# Estimates from a network trained on simulations for known or invented materials (not calculations)

ML-r²SCAN run on HoScSnTe3Se [P1, no. 1] finished: electron effective mass = 0.65 m_e